Machine-learning estimates (not simulated directly):

ML-r2SCAN run on Mn8Co9MoRu6 (space group Pmmn) finished: Fermi-level density of states = 0.671 per eV per atom